Output of a DFT surrogate for materials that may not exist (not simulated directly):

bilayer VSTe3 was studied in ML-r²SCAN+rVV10 (remark: this method failed a lab check), where its work of separation equals 0.332 J/m².
a two-layer CaBr2(H2O)2 slab was studied in ML-r²SCAN+rVV10 (remark: this method failed a lab check), where its work of separation equals 0.367 J/m².
bilayer Ga2Ge2O5(OH)4 was studied in ML-r²SCAN+rVV10 (remark: this method failed a lab check), where its work of separation equals 0.418 J/m².
a two-layer MnNiSe4 slab was studied in ML-r²SCAN+rVV10 (remark: this method failed a lab check), where its work of separation equals 0.410 J/m².
Within ML-r²SCAN+rVV10, a two-layer CaHI slab (remark: this method failed a lab check) is found to have a work of separation of 0.229 J/m².
Within ML-r²SCAN+rVV10, a two-layer TaCoTe3 slab (remark: this method failed a lab check) is found to have a work of separation of 0.339 J/m².
a two-layer Mn(OH)2 slab was studied in ML-r²SCAN+rVV10 (remark: this method failed a lab check), where its work of separation equals 0.568 J/m².
a two-layer Re3Te4Cl slab was studied in ML-r²SCAN+rVV10 (remark: this method failed a lab check), where its work of separation equals 0.341 J/m².